Estimates for ideal, clean interfaces

Within estimated r2SCAN+rVV10, cubic Mo3Ga(100) on top of β-Mn-type Mo3Al2C(100) is found to have a work of separation of 5.05 J/m².
Within estimated r2SCAN+rVV10, orthorhombic BaI2(001) on top of monoclinic ZnSiO3(100) is found to have a work of separation of 1.07 J/m².
Within estimated r2SCAN+rVV10, fcc Au(111) on top of monoclinic HfZrO4(102) [ferroelectric hafnia (210)] (remark: this method failed a lab check: work of separation) is found to have a work of separation of 0.86 J/m².
tetragonal Zr2Ni(110) on top of orthorhombic Zr3AlN(010) was studied in estimated r2SCAN+rVV10, where its work of separation equals 3.74 J/m².
Within estimated r2SCAN+rVV10, C15 ScNi2(100) on top of orthorhombic RuB2(001) is found to have a work of separation of 4.71 J/m².
hexagonal InGaO3(0001) on top of trigonal Cs2PtC2(10-10) was studied in estimated r2SCAN+rVV10, where its work of separation equals 0.68 J/m².
oP10-CrB4(001) on top of trigonal AlPO4(10-10) was studied in estimated r2SCAN+rVV10 (remark: this method failed a lab check: work of separation), where its work of separation equals 1.01 J/m².
Within estimated r2SCAN+rVV10, Im-3m Na(111) on P21/m TaSe3(10-1) is found to have a work of separation of 1.12 J/m².
γ′-Cu3Al(100) on top of delafossite PtCoO2(0001) was studied in estimated r2SCAN+rVV10, where its work of separation equals 5.35 J/m².
tetragonal TiAl(001) on top of orthorhombic CoB(110) was studied in estimated r2SCAN+rVV10, where its work of separation equals 5.73 J/m².
Within estimated r2SCAN+rVV10, P63/mmc CuScO2(11-22) on Pbca PdSe2(001) is found to have a work of separation of 0.81 J/m².
Pnnm PtGe2(101) on I-42m Cu2CdGeTe4(001) was studied in estimated r2SCAN+rVV10 (remark: this method failed a lab check: work of separation), where its work of separation equals 1.02 J/m².
trigonal Ag2F(01-11) on top of cubic CoSi(110) was studied in estimated r2SCAN+rVV10, where its work of separation equals 1.9 J/m².
P63/mmc Nb2AlC(0001) on Pm-3n Cr3Si(111) was studied in estimated r2SCAN+rVV10, where its work of separation equals 5.48 J/m².
Within estimated r2SCAN+rVV10, cubic Ti2C(110) on top of anti-ThCr2Si2-type Gd2BiO2(103) is found to have a work of separation of 3.26 J/m².
Within estimated r2SCAN+rVV10, cubic ScPt(111) on top of hexagonal Ru(10-11) is found to have a work of separation of 3.79 J/m².
P63/m Nb3S4(10-10) on Pm-3m TmIn3(110) was studied in estimated r2SCAN+rVV10, where its work of separation equals 1.82 J/m².
hexagonal LaZn5(10-10) on top of tetragonal Mo2B(001) was studied in estimated r2SCAN+rVV10, where its work of separation equals 3.39 J/m².
Within estimated r2SCAN+rVV10, hexagonal Pm(0001) on top of hexagonal Mo2GaC(10-10) is found to have a work of separation of 2.82 J/m².
Within estimated r2SCAN+rVV10, body-centered tetragonal In(110) on top of P-AuBr(001) (remark: this method failed a lab check: work of separation) is found to have a work of separation of 0.3 J/m².
orthorhombic HfSi(210) on top of orthorhombic GeAsSe(001) was studied in estimated r2SCAN+rVV10 (remark: this method failed a lab check: work of separation), where its work of separation equals 0.94 J/m².
monoclinic HfTe3(001) on top of rhombohedral Ba2NF(10-14) was studied in estimated r2SCAN+rVV10 (remark: this method failed a lab check: work of separation), where its work of separation equals 0.91 J/m².
I4/mmm Ca2ZnN2(001) on Pa-3 MgTe2(100) was studied in estimated r2SCAN+rVV10, where its work of separation equals 0.51 J/m².
L10 NbIr(110) on top of tetragonal BiOF(001) was studied in estimated r2SCAN+rVV10 (remark: this method failed a lab check: work of separation), where its work of separation equals 1.2 J/m².